In place of calculations or measurements, all entries below give a machine-learned model's estimate of what the named method would yield. Some random noise has been added.

Question: For the Ir(001)/baddeleyite-type ZrO2(-111) stack with 6.8e14 atoms/cm² of O between the layers (remark: not checked against measurements), what is the relaxed work of separation in ML-estimated r2SCAN? Answer: about 0.6 J/m2.
With exchange and correlation described by ML-estimated r2SCAN, the work of separation after relaxation for an interface holding Cl at a dose of 1.3e15 cm^-2 between Sc(0001) and B-ended ZrB2(0001) (aluminium diboride structure) (remark: not checked against measurements) is about 0.2 J/m2.
Method: ML-estimated r2SCAN+rVV10; property: work of separation (relaxed separated slabs minus the joined interface, per unit area, with the impurity on its preferred side); structure: the Cu(111)/Ti-ended 211 MAX-type Ti2SC(0001) boundary decorated with 12.9 atoms of O per square nanometre (remark: this method has passed no lab check, and failed one on pairs that react); value: 1.21 J/m².
The value we adopt for the ML-estimated r2SCAN+rVV10 relaxed film-substrate work of separation of NiAl(110) deposited over 3.2e14 atoms/cm² of O on B-ended YB2(0001) (aluminium diboride structure) (remark: this method has passed no lab check, and failed one on pairs that react) is about 3.24 J/m².
With the ML-estimated r2SCAN functional, the work of separation (relaxed separated slabs minus the joined interface, per unit area, with the impurity on its preferred side) for an interface holding a sheet density of 1.0e15 Ti atoms per cm² between Sb(0001) and Sc2O3(110) (bixbyite structure) (remark: not checked against measurements) works out to about 0.4 J/m2.
ML-estimated r2SCAN puts the relaxed work of separation (cost per unit area of detaching the film, with the impurity on the more favourable face) for the interface between Au(001) and HfO2(-111) (baddeleyite structure) containing B impurities at 8.0e14 cm⁻² (remark: not checked against measurements) at 0.97 J/m2.
According to ML-estimated r2SCAN+rVV10, the relaxed interfacial work of separation for the Au(001)-on-Al-ended 211 MAX-type Nb2AlC(0001) interface carrying S at an areal density of 4.0 nm^-2 (remark: this method has passed no lab check, and failed one on pairs that react) equals 1.8 J/m2.
What does ML-estimated r2SCAN+rVV10 give for the relaxed work of separation of Cd(0001) on B-ended Mo2B(001) (CuAl2 structure) with C impurities at 1.1e15 cm⁻² where the two meet (remark: this method has passed no lab check, and failed one on pairs that react)? 1.14 J/m2.
The ML-estimated r2SCAN+rVV10 relaxed adhesion energy (work per area to split the interface, minimized over which surface keeps the impurity) for Au(111) in contact with TiN(001) (rock salt structure) across an interface containing a sheet density of 5.6e14 Cl atoms per cm² (remark: this method has passed no lab check, and failed one on pairs that react) is 0.50 J/m².
In ML-estimated r2SCAN+rVV10, the relaxed film-substrate work of separation associated with Bi(0001) on Ti-ended aluminium diboride-type TiB2(0001) with an amount of F equivalent to 1.71 ML trapped beneath the film (remark: this method has passed no lab check, and failed one on pairs that react) is about 0.2 J/m².
Modelling Sr(001) bonded to SnO(001) (litharge structure) with 1.4e15 atoms/cm² of Cr in between (remark: not checked against measurements) with ML-estimated r2SCAN, one finds that the film-substrate work of separation (including relaxation, with the impurity remaining on the surface where it is more stable) is 0.8 J/m2.
ML-estimated r2SCAN puts the relaxed separation work (lower of the values for leaving the impurity on the film or on the substrate) for the Ni(111)-on-BaF2(111) (fluorite structure) interface carrying 6.1e14 atoms/cm² of O (remark: not checked against measurements) at about 0.4 J/m².
The ML-estimated r2SCAN+rVV10 functional places the relaxed separation work for a layer of Al(001) on a substrate of VN(001) (rock salt structure) with F at an areal density of 13.3 nm^-2 sandwiched between them (remark: this method has passed no lab check, and failed one on pairs that react) at about 0.50 J/m².
For reference, the ML-estimated r2SCAN work of adhesion (energy per area to part the interface into relaxed surfaces, leaving the impurity where the energy is lower) for NiAl(110) deposited over 3.1e14 atoms/cm² of F on VSi-ended V3Si(001) (A15 structure) (remark: not checked against measurements) is 1.5 J/m².
Result for the Ta(110)/TiSi2(010) (C54 structure) boundary decorated with an amount of B equivalent to 1/2 ML (remark: not checked against measurements), ML-estimated r2SCAN level, work of separation after relaxation: 4.25 J/m².
With ML-estimated r2SCAN, the relaxed adhesion energy (work per area to split the interface, minimized over which surface keeps the impurity) for In(101) in contact with LiF(110) (rock salt structure) across an interface containing Si at a coverage of 1/3 ML (remark: not checked against measurements) is 0.44 J/m2.
